crystal, functional, remark, energy of formation from the elements [eV atom⁻¹]
glassy Fe55P23Si22, ML-r2SCAN, a learned potential made the glass, -0.1
amorphous Sb21Ca3S76, ML-r2SCAN+rVV10, a learned potential made the glass, -0.1
amorphous La47Si46B7, ML-r2SCAN, a learned potential made the glass, -0.5
glassy 91.7SiO2-4.2Nb2O5-4.2GeO2 (mol%), ML-r2SCAN+rVV10, a learned potential made the glass, -2.9
amorphous Al80La16B4 oxynitride with 39% N, ML-r2SCAN+rVV10, a learned potential made the glass, -2.5
glassy 81HfO2-19BaO (mol%), ML-r2SCAN+rVV10, a learned potential made the glass, -3.7
glassy Si58H30N12 (ρ = 2.211 g/cm³), ML-r2SCAN+rVV10, a learned potential made the glass, 0.0
glassy 53P2O5-35Y2O3-12Al2O3 (mol%), ML-r2SCAN+rVV10, a learned potential made the glass, -3.1
glassy 40.9Al2O3-40.9Ta2O5-18.2GeO2 (mol%), ML-r2SCAN+rVV10, a learned potential made the glass, -3.0
glassy Nb32Si17Se51, ML-r2SCAN+rVV10, a learned potential made the glass, -0.6
melt-quenched amorphous Ir46Ni45Zr9, ML-r2SCAN, a learned potential made the glass, -0.1
amorphous Hf59Ni26Ta15 oxide, ML-r2SCAN+rVV10, a learned potential made the glass, -3.3